Estimates for ideal, clean interfaces

[ML-estimated r2SCAN+rVV10] Fm-3m TaC(100) on R-3m PtCoO2(11-20): work of separation = 2.21 J m⁻²
[ML-estimated r2SCAN+rVV10] P63/mmc Sr(10-11) on Fddd TiSi2(010): work of separation = 1.88 J m⁻²
[ML-estimated r2SCAN+rVV10] Hf3AlN(021)/hexagonal NbN(10-12): work of separation = 4.35 J m⁻²
[ML-estimated r2SCAN+rVV10] Fm-3m CoSi2(110) on P3121 IrGe4(10-11): work of separation = 2.23 J m⁻²
[ML-estimated r2SCAN+rVV10] Nb2Se9(001)/ZnAl2Te4(100): work of separation = 0.22 J m⁻²
[ML-estimated r2SCAN+rVV10] Pnma NiSi(111) on Fd-3m Si(111) (remark: this method failed a lab check: work of separation): work of separation = 3.06 J m⁻²
[ML-estimated r2SCAN+rVV10] YGe3(010)/Ni3S2(10-11): work of separation = 2.51 J m⁻²
[ML-estimated r2SCAN+rVV10] P63/mmc Zr3Al3C5(0001) on Pnma Sb2Se3(100) (remark: this method failed a lab check: work of separation): work of separation = 1.51 J m⁻²
[ML-estimated r2SCAN+rVV10] Y3Ge5(010)/YNbO4(010) (remark: this method failed a lab check: work of separation): work of separation = 1.01 J m⁻²
[ML-estimated r2SCAN+rVV10] Cu2SnTe3(101)/MoP(0001): work of separation = 2.83 J m⁻²
[ML-estimated r2SCAN+rVV10] NbP(101)/TiW(100) [bcc (100)]: work of separation = 4.65 J m⁻²
[ML-estimated r2SCAN+rVV10] NiO(100)/MgRh2O4(100): work of separation = 1.69 J m⁻²
[ML-estimated r2SCAN+rVV10] Pb(111)/ZnV2O6(001) (remark: this method failed a lab check: work of separation): work of separation = 0.38 J m⁻²
[ML-estimated r2SCAN+rVV10] Fm-3m NiSi2(111) on Fm-3m BaTe(100) (remark: this method failed a lab check: work of separation): work of separation = 0.63 J m⁻²
[ML-estimated r2SCAN+rVV10] Pd4Se(100)/TiW(111) [bcc (111)]: work of separation = 5.53 J m⁻²
[ML-estimated r2SCAN+rVV10] Ni(100)/WO3(001) (remark: this method failed a lab check: work of separation): work of separation = 1.16 J m⁻²
[ML-estimated r2SCAN+rVV10] Mg(10-10)/TiTc(100): work of separation = 3.16 J m⁻²
[ML-estimated r2SCAN+rVV10] Fm-3m AcH2(110) on R-3c Al2O3(0001) (remark: this method failed a lab check: work of separation): work of separation = 1.92 J m⁻²
[ML-estimated r2SCAN+rVV10] NaInSe2(10-14)/LaOBr(001): work of separation = 0.44 J m⁻²
[ML-estimated r2SCAN+rVV10] ZrS2(0001)/CsAgO(110): work of separation = 0.4 J m⁻²
[ML-estimated r2SCAN+rVV10] Fe3Al2Si4(010)/Sr2SnS4(100) (remark: this method failed a lab check: work of separation): work of separation = 1.51 J m⁻²
[ML-estimated r2SCAN+rVV10] LaPd3(111)/LaPb3(111): work of separation = 1.82 J m⁻²
[ML-estimated r2SCAN+rVV10] Cr3C2(001)/Ni3Si(100): work of separation = 5.24 J m⁻²
[ML-estimated r2SCAN+rVV10] Mo3Ge(100)/WB(001): work of separation = 4.04 J m⁻²